Estimates, from a fitted model

# ML-estimated bandgap [eV]; ML-estimated volume modulus [GPa]; ML-estimated average volume per atom [Å³]
Cd3ZrSe2Cl6: 2.90, 28.0, 25.9
GeS0.4Se0.6: 1.33, 38.4, 21.8
Ti0.97Sn0.03SeS: 0.34, 41.3, 20.6
Mn0.05Tc0.95O2: 0.63, 209, 10.76
SmLi3Te2.95S0.05: 1.65, 31.1, 26.1
LaAgOTe0.9Se0.1: 2.11, 67, 21.7
BaSr6Nd2Br6O7: 4.59, 52, 22.8
Eu0.01Ho0.0588Gd0.9212AlTb0.01O3: 7.01, 200, 10.54
Lu3Sr5C2Cl3O12: 5.20, 77, 16.08
BaSiAg2TeSe2.85S0.15: 1.70, 38.5, 27.1
Ba6HfTe8: 1.65, 30.6, 39.5
SrIr4Al2Ge4: 0.39, 158, 17.44
ZrZn3.3Cd0.7S6: 2.29, 61, 20.8
HfYbKO3F2: 4.02, 81, 14.72
Si0.98Ge0.02Pb2S4: 2.26, 28.3, 24.7
Fe0.6Mg0.4P4H16N2O16: 3.84, 32.0, 9.36
CsPbBr0.58Cl2.42: 2.84, 18.8, 35.4
NiCeCu0.8Tl0.2Se3: 0.74, 61, 21.5
Lu0.4Tm0.6VO4: 3.64, 141, 12.94
CaHgO2: 3.58, 72, 16.65
GdLu2BiS6 (space group Pnma): 1.44, 68, 22.7
Cs2MgTi3Se8 (space group P212121): 0.78, 22.3, 28.9
Li8PbS3.06O2.94: 2.62, 48.2, 13.37
ScBi3Te6: 0.27, 37.5, 32.4
Cd0.94Zn0.06O: 2.57, 146, 12.95
AgCd4P3: 0.90, 66, 21.5
LiRb4KTe3: 2.63, 14.8, 41.0
Ca0.83Fe0.17O: 2.96, 122, 13.39
Ag2HfTeO6 (space group R3): 2.46, 127, 12.82
NaCs2VBr6: 2.18, 16.3, 32.9
MgBi2S4: 1.22, 41.3, 24.7
Bi2S0.9Se2.1: 0.40, 43.4, 27.6